Task: estimate the ML-r²SCAN result for a film of PdSn on AlN(0001).
Answer: interfacial energy σ 2.18 J m-2

Q: What does ML-r2SCAN with HSE06 band edges give for a N atom occupying an O lattice site (N_O) in ordered Mg0.75Zn0.25O (Pmmm) (remark: further charges may be stable)?
A: The (+1/0) thermodynamic transition level above the valence band edge is 0.92 eV.

Task: estimate the ML-r2SCAN+rVV10 result for a Bi2SiO5(100) (Cmc21)/Po(100) (Pm-3m) stack (remark: this method failed a lab check).
Answer: ideal work of separation 0.55 J m-2

Task: estimate the ML-r²SCAN result for Ca4Sc3In6Os2 (R3m).
Answer: ωp 2.51 eV

Q: What does ML-r²SCAN give for LaYReTcO10 (P-3m1)?
A: The r2SCAN electronic dielectric constant is 3.61.

Q: What does ML-r²SCAN give for amorphous tin lead oxide (Pb/(Sn+Pb) = 0.41) (remark: a learned potential made the glass)?
A: The dielectric constant κ (static) is 17.1.

Task: estimate the ML-r2SCAN+rVV10 with HSE06 band edges result for Bi12SiO20(110) (I23) contacted by Ta(100) (Im-3m) (remark: this method failed a lab check).
Answer: n-type Schottky barrier 1.16 eV

Task: estimate the ML model of the study of a defect (r2SCAN, against HSE06's band edges) result for the O vacancy (V_O) in Sc4Al2O9 (P-3c1) (remark: further charges may be stable).
Answer: ΔHf of the defect at EF = E_VBM + Eg/2 in its most favorable growth limit -0.07 eV